{"compound": "ScNi on AlGaN2 (000-1)", "method": "ML-r2SCAN with HSE06 band edges", "remark": "this method failed a lab check", "n-type SBH [eV]": 1.13}